Estimates, from a fitted model

# ML-estimated atomic volume Ω [Å³]; ML-estimated energy of formation [eV/atom]; ML-estimated coefficient of thermal conductivity [W/(m K)]
RbZnAuS2: 25.0 -0.9 0.94
NbClO2: 17.43 -2.5 3.77
Rb2HfBr6 (rubidium hafnium bromide) (P-3m1): 34.1 -1.9 0.62
K2RuI6 (potassium ruthenium iodide): 38.1 -0.8 0.61
Cs2MnOsC6N6: 18.76 -0.19 2.00
MgBaAuN (magnesium barium gold nitride): 20.7 -0.65 1.68
ClCuH6N3OV5: 9.43 -0.8 3.17
RbLi2V3O9 (rubidium lithium vanadium oxide): 14.21 -2.4 1.84
CsNiPO4: 15.95 -2.2 2.44
Cd2Cu6W3Se14 (cadmium copper tungsten selenide): 23.9 -0.39 2.00
Ca2NdTaO6 (calcium neodymium tantalum oxide): 13.58 -3.5 2.09
Rb4CdSb2Br12: 35.7 -1.3 0.312
RbGd3Ta2Si2O14: 13.62 -3.4 1.44
Ga3Bi2Se3Cl27: 29.0 -0.9 0.62
CsHo2Ag3Se5 (cesium holmium silver selenide): 26.1 -1.3 0.56
Cs3Si2P5S18: 26.9 -0.74 1.00
CuOs4Cl4O6: 15.16 -0.9 3.91
Hf5In3: 22.0 -0.30 5.8
K-Na compound K2Na: 61.4 0.00 62
La-Rh compound La7Rh6: 24.3 -0.70 13.4
SrLu2S4 (strontium lutetium sulfide): 23.4 -2.4 2.17
La4O12Sr3Yb2: 15.84 -3.6 2.21
Mn3Cu0.76Co0.24N0.88: 11.97 -0.25 9.8
BaYCuS3 (barium yttrium copper sulfide): 23.0 -2.0 1.41
TaRbAl2O6: 13.81 -3.1 2.59
SrAg2Hg2O4 (strontium silver mercury oxide): 17.17 -0.9 1.26
CoZnMo3O8: 10.82 -1.9 4.30
Cu2As4Ti3O14: 12.82 -2.0 2.01
AuVH4NO4F: 10.64 -1.1 1.12
MnTl2SO4F3: 15.88 -1.9 0.73
GdV2H4NO7: 10.95 -2.0 1.56
CuH12C4O8: 9.00 -0.79 2.12